Machine-learning estimates, not calculations

## monoclinic HfO2 [P21/c], La on Hf's site next to interstitial F
ML-HSE results
binding energy (neutral pair from neutral constituents, positive if bound): 1.79 eV